Estimates, from a fitted model

Columns: ML-estimated shear modulus [GPa]; ML-estimated thermal conductivity k [W m⁻¹ K⁻¹]
V₀.₂Ti₀.₈B₁.₉₇ is 247, 66
Hf₃Si₀.₃Ge₀.₇C₂ is 124, 23.4
HV₂I₃O₁₃ (Ima2) is 21.9, 1.13
Yb₀.₈₅Eu₀.₁₅ is 10.0, 1.22
Zr₃Si₀.₂Ge₀.₈C₂ (P6₃/mmc) is 115, 24.8
K₄MgFe₂F₁₂ is 31.0, 2.97
Ag₆Te₄Mo₃O₂₀ is 16.5, 0.73
Gd₃Hf₃VO₁₃ is 76, 1.80
AlGa is 29.2, 95
MnNiPt2O6 is 68, 6.8